Machine-learning estimates, not calculations

crystal & symmetry & system & method & remark & result \\
\hline
α-Al2O3 & - & complex of substitutional Be on the Al site and the Ge-on-Al substitution at nearest-neighbour separation & surrogate HSE06 & - & binding energy (positive if they attract) (between neutral defects) 5.48 eV \\
diamond & - & one Cl atom in place of a host C atom with a single N interstitial as its nearest neighbour & surrogate HSE06 & - & association energy for Cl_C(+1) + N_i(-1) → Cl_C–N_i(0) 4.26 eV \\
4H-SiC & P63mc & chlorine atom occupying a carbon site next to substitutional indium on the carbon sublattice & surrogate HSE06 & - & pair binding energy at total charge +1 1.1 eV \\
Ge & Fd-3m & Ru migration by the interstitial mechanism, diamond-cubic, charge +2 & surrogate HSE06 & - & migration barrier 0.95 eV \\
α-quartz SiO2 & - & sodium interstitial beside interstitial sodium & ML-predicted HSE06 & - & equilibrium binding energy at the conduction band's bottom 0.22 eV \\
wurtzite ZnO & - & As_Zn-Sr_Zn complex & ML-predicted HSE06 & - & energy released by the reaction As_Zn(+2) + Sr_Zn(0) → As_Zn–Sr_Zn(+2) 0.19 eV \\
In2O3 & Ia-3 & Br_O with a neighbouring V_O in charge state +1, bixbyite & ML-r2SCAN & - & migration barrier 2.52 eV \\
InGaZnO4 & P2/m & hafnium at a zinc site next to zinc replacing a gallium atom, an ordered alloy & ML-HSE06 & - & binding energy of the pair in charge state +1 0.79 eV \\
CuAu-I ordered InGaAs2 & P-4m2 & complex of K replacing an In atom and substitutional Zn on the Ga sublattice, an ordered alloy & surrogate HSE06 & shallow levels aren't counted & ε(0/-1) measured down from the conduction band edge 0.45 eV \\
wurtzite AlN & - & complex of B substituting for Al and a Ga_N substitution & estimated HSE06 & - & binding energy (positive if they attract) (B_Al(0) + Ga_N(0) → B_Al–Ga_N(0)) 1.61 eV \\
SiGe, ordered as zinc blende (the real alloy is random) & - & interstitial O atom as a nearest neighbour of N at an interstitial site & ML-HSE06 & - & binding energy (positive if they attract) (N_i(+1) + O_i(0) → N_i–O_i(+1)) 1.14 eV \\
NiSi2 & - & C_Si with a neighbouring V_Si, fluorite-type & ML-predicted r2SCAN & - & kinetic barrier to long-range diffusion 1.62 eV \\